# Learned estimates of DFT results for materials that may not exist (not first-principles results)

Calculations on AgSnIrSe$_{3}$ (space group Cmcm, orthorhombic) with ML-HSE06 yield an estimated E$_{gap}$ of 0.04 eV.
With ML-r2SCAN and r2SCAN+rVV10, we obtain for Al$_{4}$GeS$_{4}$ (space group F-43m, cubic) a static dielectric constant of 8.3.
Calculations on the RhO$_{2}$/ZnS (001) interface with ML-r2SCAN yield an interface energy E$_{int}$ of -0.07 J/m^2.
Calculations on amorphous Si68Mg28Ti4 oxide with ML-r2SCAN (remark: a learned potential made the glass) yield an estimated band gap E$_{g}$ including band-tail states of 3.39 eV.